# Predictions of a model fitted to DFT for known or invented materials

ML-r²SCAN run on GaAsF6 (Ia-3) finished: predicted band gap = 4.77 eV